Machine-learning estimates

amorphous Y90Ti10 oxide
functional: ML-r2SCAN with HSE06's shift
remark: a learned potential made the glass; this method failed a lab check
estimated optical band gap Eg from the Tauc plot: 4.64 eV

SrNa3Sn intermetallic in P4/nmm
functional: ML-r²SCAN
ΔEf: -0.29 eV per atom

B19Cu52Ta15Zr14 glass
functional: ML-r²SCAN
remark: a learned potential made the glass
energy of formation ΔEf: -0.06 eV per atom

W64Zr36 glass
functional: ML-r²SCAN
remark: a learned potential made the glass; the modulus is about 15% above a fully relaxed glass's
modulus of elasticity in tension: 132 GPa

YScCo2B4O12 in P-1
functional: ML-r2SCAN+U
valence-band hole effective mass: 4.8 m₀

Al(Be) alloy at 900 K
functional: ML-r²SCAN
grain-boundary segregation free energy ΔG_seg: -0.37 eV

amorphous Sr73Al27 oxynitride with 29% N
functional: an ML model of a learned potential
density: 4.07 g/cm3

hexagonal Ti2AlC (0001)/hexagonal WSe2 (0001) Schottky contact
functional: ML-r2SCAN+rVV10 with HSE06 band edges
remark: this method failed a lab check
electron injection barrier: 0.57 eV

N in Fd-3m, (111) surface, from the bulk band edges
functional: ML-r²SCAN
ionization potential (IP): 9.09 eV

CaCoPt2Si2 (calcium cobalt platinum silicide) in Cmmm
functional: ML-r²SCAN
modulus of rigidity: 77 GPa

KSr3CaB3N6 in R-3m
functional: ML-HSE06
ΔEf: -1.08 eV per atom

Si9MoW2N12 in Immm
functional: ML-r²SCAN
estimated band gap Eg: 0.27 eV

Rb2Mg3Mo3W3O16 in C2/c
functional: ML-r2SCANh
high-frequency dielectric constant ε∞: 4.40

junction between InxAl1−xAs (x = 0.5) and HgxMg1−xS (x = 0.375) (substrate: GaAs(110))
functional: ML-HSE06 + spin-orbit coupling
remark: this method failed a lab check
VBO (In0.5Al0.5As − Hg0.375Mg0.625S): 1.45 eV

Ba6RhPdAg2 intermetallic in P21/c
functional: ML-r²SCAN
estimated band gap Eg: 0.00 eV

Mn3NbO8 (manganese niobium oxide) in Cc
functional: ML-r2SCAN+U
electron effective mass m*: 3.6 m₀

Y2Se5O13 in P-1, interstitial O
functional: ML-r2SCAN with HSE06 band edges
remark: further charges may be stable
(+/0) level relative to the valence band maximum: 1.05 eV

monolayer SnS on Tl(10-10)
functional: ML-r2SCAN+rVV10
unrelaxed W_sep: 0.45 J/m²

NbMnIrAl intermetallic in F-43m
functional: ML-r²SCAN
ΔEf: -0.56 eV per atom

ZnIn4P4Se in R3m
functional: ML-r2SCAN+rVV10
electron effective mass m*: 0.093 m₀

FeB-structured TiSi (110) with a Ba (110) overlayer
functional: ML-r2SCAN+rVV10
remark: this method failed a lab check
work of separation: 1.55 J/m²

NdBr2Cl in Pm
functional: ML-r²SCAN
high-frequency dielectric constant ε∞ (r2SCAN): 3.97

junction between InxGa1−xP (x = 0.3125) and AlAs0.8125P0.125Sb0.0625 (substrate: GaAs(001))
functional: ML-HSE06 + spin-orbit coupling
remark: this method failed a lab check
CBO (AlAs0.8125P0.125Sb0.0625 − In0.3125Ga0.6875P): -0.20 eV

Fm-3m Cu(111) on Fm-3m Cu(100), fit 3
functional: ML-r2SCAN+rVV10
remark: this method failed a lab check
work of separation: 3.50 J/m²